Machine-learning estimates, not calculations

hexagonal AlN(101̄0)/columbite CaNb₂O₆(100)
functional: ML-r2SCAN+rVV10
work of interfacial separation: 1.1 J/m²

monoclinic MoO₂(010)/tetragonal TiAl(101)
functional: ML-r2SCAN+rVV10
work of interfacial separation: 3.46 J/m²

cubic LaRh₂(111)/cubic ZrB₁₂(111)
functional: ML-r2SCAN+rVV10
work of interfacial separation: 4.6 J/m²

monoclinic CuAl(001)/TiSi2-type RuAl₂(001)
functional: ML-r2SCAN+rVV10
remark: this method failed a lab check: work of separation
work of interfacial separation: 2.78 J/m²

P-6m2 ZrTe(11-20) on Ccce AuSn4(010)
functional: ML-r2SCAN+rVV10
work of interfacial separation: 1.13 J/m²

orthorhombic Sr₃As₄(110)/tetragonal AuI(001)
functional: ML-r2SCAN+rVV10
work of interfacial separation: 0.34 J/m²

I4/mmm Pt2Si(100) on P63/mmc Tm(10-11)
functional: ML-r2SCAN+rVV10
work of interfacial separation: 4.26 J/m²

tetragonal Sn(100)/orthorhombic BaZnOS(001)
functional: ML-r2SCAN+rVV10
remark: this method failed a lab check: work of separation
work of interfacial separation: 0.54 J/m²